Learned estimates of DFT results for materials that may not exist:

Q: What does ML-r2SCAN+rVV10 with HSE06 band edges give for monolayer PbI2 on Pb(111) (remark: this method failed a lab check)?
A: The electron barrier is -0.30 eV.

Task: estimate the ML-r2SCAN+rVV10 with HSE06 band edges result for monolayer SnO on Pd(111) (remark: this method failed a lab check).
Answer: electron barrier 1.89 eV

Q: What does ML-r2SCAN+rVV10 with HSE06 band edges give for a TiSe2 contact to ML phosphorene (remark: this method failed a lab check)?
A: The electron barrier is 1.27 eV.

Q: What does ML-r2SCAN+rVV10 with HSE06 band edges give for monolayer PtS2 on TaC(100) (remark: this method failed a lab check)?
A: The electron barrier is 0.75 eV.

Q: What does ML-r2SCAN+rVV10 with HSE06 band edges give for monolayer WSi2N4 on PtTe2 (remark: this method failed a lab check)?
A: The electron barrier is 1.36 eV.

Q: What does ML-r2SCAN+rVV10 with HSE06 band edges give for a NiSi2(110) contact to ML WSe2 (remark: this method failed a lab check)?
A: The electron barrier is 1.22 eV.

Q: What does ML-r2SCAN+rVV10 with HSE06 band edges give for a PtTe contact to ML antimonene (remark: this method failed a lab check)?
A: The electron barrier is 1.11 eV.

Task: estimate the ML-r2SCAN+rVV10 with HSE06 band edges result for a NbC(100) contact to ML MoSi2N4 (remark: this method failed a lab check).
Answer: electron barrier 0.05 eV

Task: estimate the ML-r2SCAN+rVV10 with HSE06 band edges result for monolayer MoSSe (Se side down) on RhTe2 (remark: this method failed a lab check).
Answer: electron barrier 1.19 eV

Q: What does ML-r2SCAN+rVV10 with HSE06 band edges give for a Mo(110) contact to ML WS2 (remark: this method failed a lab check)?
A: The electron barrier is 0.75 eV.

Task: estimate the ML-r2SCAN+rVV10 with HSE06 band edges result for a Cu(111) contact to ML SnSe2 (remark: this method failed a lab check).
Answer: electron barrier 0.02 eV

Task: estimate the ML-r2SCAN+rVV10 with HSE06 band edges result for a RuO2(110) contact to ML SnO (remark: this method failed a lab check).
Answer: electron barrier 2.32 eV

Q: What does ML-r2SCAN+rVV10 with HSE06 band edges give for monolayer BiOBr on ZrC(100) (remark: this method failed a lab check)?
A: The electron barrier is -0.47 eV.

Q: What does ML-r2SCAN+rVV10 with HSE06 band edges give for monolayer SnS2 on AuAl2(111) (remark: this method failed a lab check)?
A: The electron barrier is 0.35 eV.

Task: estimate the ML-r2SCAN+rVV10 with HSE06 band edges result for a ZrSiSe contact to ML PbI2 (remark: this method failed a lab check).
Answer: electron barrier 0.70 eV

Q: What does ML-r2SCAN+rVV10 with HSE06 band edges give for a VN(100) contact to ML MoS2 (remark: this method failed a lab check)?
A: The electron barrier is 0.22 eV.

Task: estimate the ML-r2SCAN+rVV10 with HSE06 band edges result for an Os(10-10) contact to ML Sb2Te3 (remark: this method failed a lab check).
Answer: electron barrier -0.06 eV

Q: What does ML-r2SCAN+rVV10 with HSE06 band edges give for a Sn(101) contact to ML α-In2Se3 (tetrahedral In down) (remark: this method failed a lab check)?
A: The electron barrier is 0.32 eV.

Q: What does ML-r2SCAN+rVV10 with HSE06 band edges give for a Re(0001) contact to ML antimonene (remark: this method failed a lab check)?
A: The electron barrier is 0.76 eV.

Task: estimate the ML-r2SCAN+rVV10 with HSE06 band edges result for a ZrC(100) contact to ML α-In2Se3 (tetrahedral In down) (remark: this method failed a lab check).
Answer: electron barrier 0.19 eV

Q: What does ML-r2SCAN+rVV10 with HSE06 band edges give for a Co(10-10) contact to ML phosphorene (remark: this method failed a lab check)?
A: The electron barrier is 0.61 eV.

Q: What does ML-r2SCAN+rVV10 with HSE06 band edges give for a Sn(101) contact to ML PtSe2 (remark: this method failed a lab check)?
A: The electron barrier is 0.73 eV.

Q: What does ML-r2SCAN+rVV10 with HSE06 band edges give for monolayer HfS2 on In(101) (remark: this method failed a lab check)?
A: The electron barrier is 0.24 eV.

Task: estimate the ML-r2SCAN+rVV10 with HSE06 band edges result for a Ga(010) contact to ML α-In2Se3 (octahedral In down) (remark: this method failed a lab check).
Answer: electron barrier -0.27 eV

Task: estimate the ML-r2SCAN+rVV10 with HSE06 band edges result for an As(01-12) contact to ML SnSe2 (remark: this method failed a lab check).
Answer: electron barrier 0.13 eV

Task: estimate the ML-r2SCAN+rVV10 with HSE06 band edges result for a TiN(100) contact to ML ZrSe2 (remark: this method failed a lab check).
Answer: electron barrier 0.18 eV

Task: estimate the ML-r2SCAN+rVV10 with HSE06 band edges result for an As(01-12) contact to ML MoSi2N4 (remark: this method failed a lab check).
Answer: electron barrier 0.78 eV

Task: estimate the ML-r2SCAN+rVV10 with HSE06 band edges result for an As(0001) contact to ML PtTe2 (remark: this method failed a lab check).
Answer: electron barrier 0.44 eV

Q: What does ML-r2SCAN+rVV10 with HSE06 band edges give for a TiS2 contact to ML SnS (remark: this method failed a lab check)?
A: The electron barrier is 1.89 eV.

Q: What does ML-r2SCAN+rVV10 with HSE06 band edges give for monolayer α-In2Se3 (tetrahedral In down) on TiC(100) (remark: this method failed a lab check)?
A: The electron barrier is 0.55 eV.

Task: estimate the ML-r2SCAN+rVV10 with HSE06 band edges result for a TaN(100) contact to ML MoSe2 (remark: this method failed a lab check).
Answer: electron barrier 0.46 eV

Q: What does ML-r2SCAN+rVV10 with HSE06 band edges give for a NbN(100) contact to ML TiS3 (remark: this method failed a lab check)?
A: The electron barrier is 0.08 eV.